Estimated by a model fitted to DFT

{"formula": "IGZO", "sg": "P2/m, No. 10", "case": "silver-zirconium pair (Ag_Ga–Zr_Ga), alloy in an ordered configuration", "xc": "ML-estimated DFT-HSE06", "complex binding energy for Ag_Ga[-2] + Zr_Ga[+1] -> (Ag_Ga-Zr_Ga)[-1] (positive if bound) [eV]": 0.93}
{"formula": "sapphire (alumina)", "case": "iron-zinc pair (Fe_Al–Zn_Al)", "xc": "ML-estimated DFT-HSE06", "complex binding energy for Fe_Al[-2] + Zn_Al[-1] -> (Fe_Al-Zn_Al)[-3] (positive if bound) [eV]": -0.78}
{"formula": "zinc oxide", "case": "scandium-vacancy pair (Sc_Zn–Va_O)", "xc": "ML-estimated DFT-HSE06", "complex binding energy for neutral defects (positive if bound) [eV]": -0.37}
{"formula": "monoclinic ZrO2", "sg": "P21/c", "case": "Y on Zr's site next to a vacancy of Zr", "xc": "ML-estimated DFT-HSE06", "complex binding energy for neutral defects (positive if bound) [eV]": 0.03}
{"formula": "alpha-quartz germanium dioxide", "case": "tungsten-cobalt pair (W_Ge–Co_i)", "xc": "ML-estimated DFT-HSE06", "complex binding energy for W_Ge[+2] + Co_i[+1] -> (W_Ge-Co_i)[+3] (positive if bound) [eV]": -1.34}
{"formula": "gallium nitride", "case": "carbon-zirconium pair (C_N–Zr_Ga)", "xc": "ML-estimated DFT-HSE06", "complex binding energy for p-type limit, EF = Ev (positive if bound) [eV]": -0.28}
{"formula": "4H-silicon carbide", "case": "magnesium-phosphorus pair (Mg_C–P_C)", "xc": "ML-DFT-HSE06", "complex binding energy for neutral defects (positive if bound) [eV]": 2.24}
{"formula": "silicon", "case": "beryllium-manganese pair (Be_i–Mn_i)", "xc": "ML-estimated DFT-HSE06", "complex binding energy for neutral defects (positive if bound) [eV]": 0.99}
{"formula": "tetragonal strontium titanate", "case": "germanium-sodium pair (Ge_Sr–Na_Sr)", "xc": "ML-estimated DFT-HSE06", "complex binding energy for Ge_Sr[+2] + Na_Sr[-1] -> (Ge_Sr-Na_Sr)[+1] (positive if bound) [eV]": 0.08}
{"formula": "monoclinic gallium oxide", "case": "sodium-oxygen pair (Na_Ga–O_i)", "xc": "surrogate DFT-HSE06", "complex binding energy for neutral defects (positive if bound) [eV]": 1.97}
{"formula": "anatase TiO2", "sg": "I41/amd", "case": "Ni on Ti's site next to interstitial H", "xc": "ML-predicted DFT-HSE06", "complex binding energy for Ni_Ti[0] + H_i[+1] -> (Ni_Ti-H_i)[+1] (positive if bound) [eV]": 0.24}
{"formula": "beta-Si3N4", "sg": "P63/m", "case": "Ti on Si's site next to interstitial Li", "xc": "estimated DFT-HSE06", "complex binding energy for EF = Ev + Eg/2 (positive if bound) [eV]": 0.29}